Estimates for ideal, clean interfaces

Calculations on a half-Heusler YPtSb(110)/cubic NaF(100) junction with ML-predicted r²SCAN+rVV10 yield a separation work of 0.63 J/m2.
With ML-predicted r²SCAN+rVV10, we obtain for Fm-3m NdSe(100) on Fm-3m PbTe(100) (remark: this method failed a lab check: work of separation) a separation work of 0.74 J/m2.
With ML-predicted r²SCAN+rVV10, we obtain for a cubic MgAu(111)/rhombohedral Y2C(0001) junction a separation work of 2.42 J/m2.
Calculations on a cubic CoAl(110)/cubic Li2Se(110) junction with ML-predicted r²SCAN+rVV10 (remark: this method failed a lab check: work of separation) yield a separation work of 0.96 J/m2.
With ML-predicted r²SCAN+rVV10, we obtain for a cubic TiRu(100)/cubic SrPd2(100) junction a separation work of 3.45 J/m2.
Calculations on Pnma GeS(001) on Pnma SrH2(100) with ML-predicted r²SCAN+rVV10 yield a separation work of 0.43 J/m2.
Calculations on an orthorhombic AuSn4(110)/cubic KTaO3(110) junction with ML-predicted r²SCAN+rVV10 (remark: this method failed a lab check: work of separation) yield a separation work of 0.64 J/m2.
Calculations on an antiperovskite K3AuO(110)/cubic ScF3(110) junction with ML-predicted r²SCAN+rVV10 yield a separation work of 0.5 J/m2.
With ML-predicted r²SCAN+rVV10, we obtain for Fm-3m Ir2P(111) on P21212 Pd7Se4(110) a separation work of 2.77 J/m2.
With ML-predicted r²SCAN+rVV10, we obtain for a B2 HoRh(111)/A15 Nb3Te(111) junction a separation work of 3.74 J/m2.
With ML-predicted r²SCAN+rVV10, we obtain for a B2 VTc(110)/foordite SnNb2O6(11-1) junction (remark: this method failed a lab check: work of separation) a separation work of 1.69 J/m2.
Calculations on a hexagonal NbB2(10-11)/cubic BaF2(111) junction with ML-predicted r²SCAN+rVV10 (remark: this method failed a lab check: work of separation) yield a separation work of 0.64 J/m2.
Calculations on the interface between Ni(001) and SrF2(110) with ML-predicted r²SCAN+rVV10 (remark: this method failed a lab check: a work of adhesion's change between two substrates) yield an ideal work of separation (W_sep) of 0.62 J/m2.
Calculations on P4/mmm MnPt(001) on R-3m CdCl2(0001) with ML-predicted r²SCAN+rVV10 (remark: this method failed a lab check: work of separation) yield a separation work of 0.63 J/m2.
With ML-predicted r²SCAN+rVV10, we obtain for a cubic ZrRu(111)/orthorhombic Sr2Si(100) junction (remark: this method failed a lab check: work of separation) a separation work of 2.38 J/m2.
Calculations on an orthorhombic Rh2O3(100)/pyroxene-type BiGaO3(100) junction with ML-predicted r²SCAN+rVV10 yield a separation work of 1.58 J/m2.
Calculations on a trigonal Ta2C(0001)/hexagonal HfB2(10-11) junction with ML-predicted r²SCAN+rVV10 yield a separation work of 4.83 J/m2.
With ML-predicted r²SCAN+rVV10, we obtain for an orthorhombic Pb3O4(100)/orthorhombic Sr2Si(100) junction a separation work of 1.73 J/m2.
With ML-predicted r²SCAN+rVV10, we obtain for a rhombohedral KErS2(10-14)/cubic TlBr(110) junction a separation work of 0.52 J/m2.
Calculations on a TiSi2(001) (Cmcm)/tetragonal KAlF4(001) junction with ML-predicted r²SCAN+rVV10 (remark: this method failed a lab check: work of separation) yield a separation work of 0.16 J/m2.
Calculations on a CsCl-type NdHg(111)/cubic SrTiO3(100) junction with ML-predicted r²SCAN+rVV10 (remark: this method failed a lab check: work of separation) yield a separation work of 1.89 J/m2.
With ML-predicted r²SCAN+rVV10, we obtain for a hexagonal Hf(10-10)/orthorhombic ScGe2(021) junction a separation work of 3.36 J/m2.
Calculations on Fm-3m Cs2TeBr6(111) on P-3m1 CaZn2P2(0001) with ML-predicted r²SCAN+rVV10 yield a separation work of 0.37 J/m2.
Calculations on a bcc Mo(110)/tetragonal Ti2N(110) junction with ML-predicted r²SCAN+rVV10 yield a separation work of 4.01 J/m2.